Predictions of a model fitted to DFT for real and hypothetical materials (not first-principles results)

monoclinic GaLiMnO6Ti (No. 8) by ML-PBEsol → high-frequency dielectric constant ε_∞ 6.4
tetragonal CuO4Rb2V (No. 81), vanadium vacancy defect by ML-r²SCAN with HSE06 band edges (remark: further charges may be stable) → (+/0) level relative to the valence band maximum 1.0 eV
monoclinic Ca2O3 (No. 12), oxygen vacancy defect, at the defect's most favorable μ limit by ML-r²SCAN with HSE06 band edges (remark: further charges may be stable) → defect formation energy with E_F halfway between the VBM and CBM 0.4 eV
AuZn on β-Ga2O3(100) by ML-r²SCAN → γ_int 0.9 J/m²
BaHf0.25Ti0.75O3/KTa0.25Sb0.75O3 on SrSnO3(001) by an ML model of a dielectric-dependent hybrid + spin-orbit coupling (remark: this method failed a lab check) → valence-band edge of BaHf0.25Ti0.75O3 above that of KTa0.25Sb0.75O3 0.4 eV
orthorhombic CaSc2Si2 (No. 65) by ML-r²SCAN → ω_p 2.7 eV
Th2Sc4Al2V17Mo2 (R-3) by ML-r²SCAN → K_0 112 GPa
triclinic Hg5O13Rb2Sb2 (No. 1) by ML-HSE06 → high-frequency dielectric constant ε_∞ 3.7
Mo with P in solid solution (900 K) by ML-r²SCAN → free energy of grain boundary segregation -1.8 eV
tetragonal Pd2SiTaZr (No. 129) by ML-r²SCAN → predicted electronic band gap 0.0 eV
tetragonal ZrH2(101)/cubic Cu(110) junction, fit 3 by ML-r²SCAN+rVV10 (remark: this method failed a lab check) → interfacial work of separation 2.4 J/m²
tetragonal As2SrV2(213) (No. 139) by ML-r²SCAN → work function 3.5 eV
ScRh in contact with 4H-SiC(0001) by ML-r²SCAN with HSE06 band edges (remark: this method failed a lab check) → Schottky barrier Φ_n 1.4 eV
Ti4Os2O (Fd-3m), (111) surface by ML-r²SCAN → surface energy per unit area 2.3 J/m²
tetragonal CuHf2HgZr2 (No. 123) by ML-PBEsol → shear modulus 47 GPa
trigonal Ba3MgO6Zn2(0001) (No. 151) by ML-r²SCAN → ionisation energy 3.7 eV